# ML estimates for real and hypothetical materials (not calculations)

When the (112) surface of LiY2Mg2AlGa12 in Pmm2, no. 25 is calculated with ML-r2SCAN, the surface energy per unit area is 0.77 J m⁻². We ran ML-PBEsol on Ca4YAg7Sn14Te33 in P1, no. 1 and found that its B_0 is 30.8 GPa. When a Fm-3m Ni (111)/Pmn21 Cu2HgSiS4 (010) Schottky contact is calculated with ML-r²SCAN+rVV10 with HSE06 band edges (remark: this method failed a lab check), the Schottky barrier Φ_n is 0.54 eV. When amorphous Al81B19 oxide is calculated with ML-r²SCAN+rVV10 (remark: a learned potential made the glass), the gravimetric density is 2.98 g/cm3. When amorphous Sb65In19Y16 oxynitride with 37% N is calculated with ML-r2SCAN (remark: a learned potential made the glass), the predicted E_g (with band tails) is 2.10 eV. We ran ML-r²SCAN+rVV10 on RbHgPHS4 in P-1, no. 2 and found that its electron effective mass m* is 0.71 m0. When Zr6Co5Ru intermetallic in Cmmm, no. 65 is calculated with ML-r2SCAN, the predicted band gap is 0.00 eV. When Ba2SrO3 (barium strontium oxide) in Immm, no. 71 is calculated with ML-evGW0, the predicted band gap is 4.38 eV. When amorphous indium zinc magnesium oxide (In0.45Zn0.37Mg0.18O1.225) is calculated with ML-r²SCAN+rVV10 (remark: a learned potential made the glass), the Young's modulus is 106 GPa. When a Te_O center in copper gallium oxide (CuGaO2) in R-3m, no. 166 is calculated with ML-HSE06 (remark: further charges may be stable), the E(0/+1) - E_VBM is 0.48 eV. When In5Te4Br in I4/mmm is calculated with ML-r2SCAN, the predicted band gap is 0.00 eV. When AuPb2 on AlN(0001) is calculated with ML-r2SCAN, the interfacial energy is 1.97 J m⁻². When TiNiRhSn in F-43m is calculated with ML-r2SCAN, the formation energy per atom is -0.54 eV atom⁻¹. We ran ML-HSE06, on the structure from r²SCAN on CsAsP2O7 in C2, no. 5 and found that its electronic contribution to the relative permittivity at the HSE06 level is 2.58. When the (100) surface of calcium indate (CaIn2O4) in Fd-3m, no. 227 is calculated with ML-r²SCAN+rVV10, the IP is 5.46 eV. When the Pnnm RuP2 (101)/F-43m CdS (110) heterojunction is calculated with ML-r²SCAN+rVV10 with HSE06 band edges, the valence band offset of RuP2 with respect to CdS is 1.24 eV.